Surrogate-model predictions

## ZrSiO4 (I41/amd), F_O-Mg_Zr complex
ML-estimated HSE06 results
remark: shallow levels aren't counted
E(+1/-1) − E_VBM: 0.7 eV

## diamond cubic Si (Fd-3m), complex formed by substitutional Sb and the vanadium interstitial
ML-HSE06 results
remark: shallow levels aren't counted
ε(+/2+) − Ev: 0.63 eV

## α-Al2O3 (R-3c), substitutional Ca on the Al site adjacent to a single Cu atom replacing Al
estimated HSE06 results
remark: shallow levels aren't counted
transition level above valence band (-2/-3): 4.55 eV

## monoclinic ZrO2, single Fe interstitial and the F-on-O substitution side by side
surrogate HSE06 results
pair binding energy at total charge +3: -0.36 eV

## α-GaN, nearest-neighbor pair of Zr replacing a Ga atom and Li on the Ga site
ML-estimated HSE06 results
stabilization energy of the pair in Li_Ga(0) + Zr_Ga(+1) → Li_Ga–Zr_Ga(+1): 0.28 eV

## 4H-SiC, Pd_C-Ti_Si complex
ML-predicted HSE06 results
association energy for Pd_C(0) + Ti_Si(0) → Pd_C–Ti_Si(0): 0.92 eV

## BN, Cr on interstitial sites with charge 0, zinc-blende
estimated r2SCAN results
kinetic barrier to long-range diffusion: 1.72 eV

## fluorite CeO2, As on O's site next to a vacancy of Ce
ML-estimated HSE06 results
remark: shallow levels aren't counted
ε(-4/-5) above the valence band maximum: 2.99 eV

## rock-salt MgO, nearest-neighbor pair of substitutional titanium on the magnesium sublattice and a sulfur atom occupying an oxygen site
surrogate HSE06 results
charge-conserving binding energy for S_O(0) + Ti_Mg(+1) → S_O–Ti_Mg(+1): 0.36 eV

## bixbyite Y2O3, C on O's site next to Hf on Y's site
estimated HSE06 results
remark: shallow levels aren't counted
position of the +2/+1 level above the VBM: 2.81 eV

## alpha-quartz GeO2 (P3121), Si in place of one Ge atom paired with Sn on the Ge site
ML-predicted HSE06 results
binding energy of the neutral pair: 0.05 eV

## Hf0.5Zr0.5O2 in hafnia's polar orthorhombic form, with Hf and Zr in alternate (001) planes, substitutional P on the O site paired with the Zn-on-Hf substitution at nearest-neighbour distance
surrogate HSE06 results
remark: shallow levels aren't counted
transition level for +1/-1 relative to the VBM: 3.16 eV

## monoclinic Ga2O3, first-neighbour pair formed by one Na atom in an interstitial position and the Br-on-O substitution
surrogate HSE06 results
binding energy (positive if they attract) (between neutral defects): -0.3 eV

## α-quartz SiO2, first-neighbour pair formed by the Re_Si substitutional defect and interstitial O
ML-predicted HSE06 results
remark: shallow levels aren't counted
thermodynamic -1/-2 level above the valence band: 6.93 eV

## CuAu-I ordered InGaAs2 (P-4m2), H_i defect next to a single C atom replacing In, an ordered alloy
ML-predicted HSE06 results
remark: shallow levels aren't counted
(+1/0) level measured from the valence band maximum: 0.45 eV

## CaF2, +2 state of Pd interstitial, fluorite-type
ML-predicted HSE06 results
long-range migration barrier: 2.02 eV

## bixbyite In2O3 (Ia-3), Ge_In-Na_In pair
ML-estimated HSE06 results
pair binding energy for a Fermi level at mid-gap: 1 eV

## zinc-blende GaAs, nearest-neighbor pair of substitutional Ti on the Ga sublattice and substitutional Mg on the Ga sublattice
estimated HSE06 results
binding energy with the Fermi level at the valence band's top: 0.34 eV

## zinc-blende CdTe, carbon on the tellurium site next to sodium replacing a cadmium atom
surrogate HSE06 results
remark: shallow levels aren't counted
+1/-1 ionization level above the VBM: 0.31 eV

## wurtzite AlN, Mo in place of one Al atom next to a Be interstitial
ML-HSE06 results
charge-conserving binding energy for Mo_Al(+2) + Be_i(+2) → Mo_Al–Be_i(+4): -1.84 eV

## monoclinic HfO2 (P21/c), Zr on Hf's site next to interstitial vanadium (V, which isn't a vacancy)
surrogate HSE06 results
remark: shallow levels aren't counted
(1-/2-) double acceptor level above the valence band: 5.45 eV

## germanium, Ti in interstitial configuration with charge 0
ML-r2SCAN results
migration barrier: 1.42 eV

## β-Si3N4, nearest-neighbour pair of one Na atom in place of a host Si atom and B at a site normally held by Si
ML-estimated HSE06 results
energy released by the reaction B_Si(-1) + Na_Si(0) → B_Si–Na_Si(-1): 1.17 eV

## zinc-blende SiGe (F-43m), aluminum replacing a silicon atom next to magnesium substituting for silicon, an ordered alloy
ML-HSE06 results
remark: shallow levels aren't counted
CBM-referenced depth of ε(0/-1): 0.99 eV

## InGaZnO4 (P2/m), complex of substitutional Mg on the Zn site and Ge substituting for In at nearest-neighbour separation, an ordered alloy
estimated HSE06 results
charge-neutral pair binding energy: 0.01 eV

## WC-type TaN, N-site Ag with an adjacent N vacancy
ML-predicted r2SCAN results
kinetic barrier to long-range diffusion: 4.34 eV